crystal & space group & case & theory & remark & result \\
\hline
C6H18Br2O6P2Pd & Cc & - & ML-r2SCAN+rVV10 shifted to the HSE06 gap & - & refractive index in the long-wavelength limit 1.69 \\
Ca3Zn4Si2Ir6Pd & R3m & - & ML-DFT-r2SCAN & - & binding energy per atom relative to free atoms (SOC included) 4.61 eV atom⁻¹ \\
ErNb15C8 & C2/m & - & ML-DFT-PBEsol & - & ρ 8.08 g cm⁻³ \\
BiSnTl2O8 & I-4m2 & - & ML-DFT-r2SCAN & - & optical reflectivity R at 633 nm 13.5 % \\
MnRh2O4 & Fd-3m & calculated at 300 K & ML-DFT-r2SCAN & - & median phonon group velocity (heat-carrying modes) 3.05 km s⁻¹ \\
BaAgScSe3 & I-4m2 & - & ML-DFT-r2SCAN & - & B/G ratio 2.07 \\
Ba3V2Se8 & R-3m & vanadium interstitial & ML-r2SCAN with HSE06 band edges & further charges may be stable & trap depth E_c − E_t (0/+1) 0.58 eV \\
Y(CN2)Cl & Cmcm & calculated at 300 K & ML-DFT-r2SCAN & - & median mean free path (MFP) of heat-conducting phonons 17.6 nm \\
Cu3ThO5 & C2 & - & ML-DFT-r2SCAN & - & predicted smallest direct gap 0.70 eV \\
LaBr2F & Fm-3m & - & ML-r2SCAN+rVV10 & - & energy distance from the lowest conduction band to the next 0.00 eV \\
RbCr5O8 & C2/m & - & ML-r2SCAN+U shifted to the HSE06 gap & - & birefringence (λ = 589 nm) 0.092 \\
Mg3Zr10Zn12Pt3 & P4_2/mmc & - & ML-DFT-r2SCAN & - & optical reflectivity R at 450 nm 54.0 % \\